Estimates, from a fitted model

For each compound: ML-estimated Debye temperature [K]; ML-estimated enthalpy of formation [eV/at.]; ML-estimated bulk modulus [GPa]
Sr0.34Cs0.66SbO3 | 400 -2.05 102
AgDyO2 | 270 -2.50 117
Al1.65Mo5P1.35 | 420 -0.37 232
MgBi | 160 -0.27 35.3
YbNi2Se2N [I4/mmm] | 260 -0.84 102
Re2Mo4O8 | 380 -1.70 207
BaIr2As2 | 240 -0.70 83
SrAgGe | 240 -0.46 55
CeNi3Sn2 [P6/mmm, no. 191] | 290 -0.49 107
B2PIr5 | 280 -0.29 300
RbLu(SO4)2 [C2/c] | 310 -2.35 45.0
YNbAlC | 470 -0.58 125
LaSb0.75In2.25 | 200 -0.65 56
Ho6CoAg2 [P-62m, no. 189] | 180 -0.25 57
Rh0.9Ir0.1Sb [P63/mmc] | 290 -0.52 147
W0.4V0.6 | 340 -0.06 230